Machine-learning estimates, not calculations

Compound & Functional & Remark & Work of separation W_sep [J m-2] \\
\hline
Fm-3m Cu(100) on I4/mmm La2O2Te(102) & surrogate r2SCAN+rVV10 & this method failed a lab check: work of separation & 0.89 \\
Fm-3m Al(100) on P42/mnm TiO2(101) & surrogate r2SCAN+rVV10 & this method failed a lab check: work of separation & 1.46 \\
Fd-3m ZnGa2O4(111) on P63/mmc CuAlO2(11-20) & surrogate r2SCAN+rVV10 & - & 1.92 \\
hexagonal Co(0001) covered by cubic PdCu3(111) & surrogate r2SCAN+rVV10 & - & 3.47 \\
zircon-type CaCrO4(100) covered by cubic LaPb3(111) & surrogate r2SCAN+rVV10 & this method failed a lab check: work of separation & 1.06 \\
monoclinic HfSe3(001) covered by cubic LaRu2(100) & surrogate r2SCAN+rVV10 & this method failed a lab check: work of separation & 1.82 \\
fcc Pt(111) covered by trigonal Sb2Te(0001) & surrogate r2SCAN+rVV10 & - & 2.1 \\
P63/mmc V2AlC(0001) on P42/mnm FeGa3(111) & surrogate r2SCAN+rVV10 & this method failed a lab check: work of separation & 3.93 \\
cubic Pd3Sn(110) covered by cubic SrPd2(110) & surrogate r2SCAN+rVV10 & - & 3.16 \\
MgF2(110) covered by Os(0001) & surrogate r2SCAN+rVV10 & this method failed a lab check: a work of adhesion's change between two substrates & 0.71 \\
rhombohedral RbSmO2(10-14) covered by hexagonal CdS(10-10) & surrogate r2SCAN+rVV10 & - & 0.64 \\
rhombohedral PdCoO2(01-12) covered by hexagonal Zn(0001) & surrogate r2SCAN+rVV10 & - & 1.52 \\